* bilayer TiMgS4: ML-r2SCAN+rVV10 (remark: this method failed a lab check) work of separation 0.33 J/m²
* ZnC2N2S2 in bilayer form: ML-r2SCAN+rVV10 (remark: this method failed a lab check) work of separation 0.21 J/m²
* VAgP2Se6 in bilayer form: ML-r2SCAN+rVV10 (remark: this method failed a lab check) work of separation 0.26 J/m²
* bilayer NbRhS4: ML-r2SCAN+rVV10 (remark: this method failed a lab check) work of separation 0.34 J/m²
* NbReTe4 in bilayer form: ML-r2SCAN+rVV10 (remark: this method failed a lab check) work of separation 0.35 J/m²
* bilayer SbAsS3: ML-r2SCAN+rVV10 (remark: this method failed a lab check) work of separation 0.29 J/m²
* NbTe2I2 in bilayer form: ML-r2SCAN+rVV10 (remark: this method failed a lab check) work of separation 0.24 J/m²
* Ta2Pd3Te5 in bilayer form: ML-r2SCAN+rVV10 (remark: this method failed a lab check) work of separation 0.35 J/m²
* PdO2 in bilayer form: ML-r2SCAN+rVV10 (remark: this method failed a lab check) work of separation 0.38 J/m²
* TiVS4 in bilayer form: ML-r2SCAN+rVV10 (remark: this method failed a lab check) work of separation 0.34 J/m²
* WSe2 in bilayer form: ML-r2SCAN+rVV10 (remark: this method failed a lab check) work of separation 0.35 J/m²
* 2L-ZnLu2S4 (SG 160): ML-r2SCAN+rVV10 (remark: this method failed a lab check) work of separation 0.36 J/m²
* PbAs2Se4 in bilayer form: ML-r2SCAN+rVV10 (remark: this method failed a lab check) work of separation 0.32 J/m²
* bilayer Mn2NiSe4: ML-r2SCAN+rVV10 (remark: this method failed a lab check) work of separation 0.47 J/m²
* GaNH3F3 in bilayer form: ML-r2SCAN+rVV10 (remark: this method failed a lab check) work of separation 0.54 J/m²
* CuBr2 in bilayer form: ML-r2SCAN+rVV10 (remark: this method failed a lab check) work of separation 0.22 J/m²
* bilayer LiAuI4: ML-r2SCAN+rVV10 (remark: this method failed a lab check) work of separation 0.25 J/m²
* MnCl2 in bilayer form: ML-r2SCAN+rVV10 (remark: this method failed a lab check) work of separation 0.19 J/m²
* FeO(OH) in bilayer form: ML-r2SCAN+rVV10 (remark: this method failed a lab check) work of separation 0.91 J/m²
* Sr2CuO2Cl2 in bilayer form: ML-r2SCAN+rVV10 (remark: this method failed a lab check) work of separation 0.33 J/m²
* MgCl2 in bilayer form: ML-r2SCAN+rVV10 (remark: this method failed a lab check) work of separation 0.17 J/m²
* bilayer Ge2TeI2: ML-r2SCAN+rVV10 (remark: this method failed a lab check) work of separation 0.25 J/m²
* CuMnSe4 in bilayer form: ML-r2SCAN+rVV10 (remark: this method failed a lab check) work of separation 0.43 J/m²
* Pt2SbTe2 in bilayer form: ML-r2SCAN+rVV10 (remark: this method failed a lab check) work of separation 0.56 J/m²